Values estimated by a neural network for materials that may not exist (not first-principles results)

With ML-r²SCAN+D3, we obtain for a-Se45Te30Sb25 (remark: a learned potential made the glass) a formation energy of -0.1 eV/atom.
Calculations on a-Si0.88Sr0.12O1.44N0.29 with ML-r2SCAN (remark: a learned potential made the glass) yield a formation energy of -2.6 eV/atom.